Predictions of a model fitted to DFT for materials that may not exist (not first-principles results):

crystalline Pt$_{3}$Nb on an a-Al$_{2}$O$_{3}$ substrate
functional: ML-DFT (r2SCAN)
remark: a learned potential made the glass; this method failed a lab check
effective work function: 4.97 eV